# Estimates from a network trained on simulations

The (021) surface of Sr3GaP3 [Cmce] (from the bulk band edges) was studied in ML-HSE06 hybrid DFT, where its valence band maximum below the vacuum level equals 3.30 eV.
the RhSn2–AlN(000-1) interface was studied in ML-r²SCAN with HSE06 band edges (remark: this method failed a lab check), where its n-type Schottky barrier equals 3.27 eV.